Crystal & Space group & Method & Density [g/cm³] \\
\hline
ordered Mg0.75Zn0.25O & P-6m2, no. 187 & ML-r²SCAN & 4.14 \\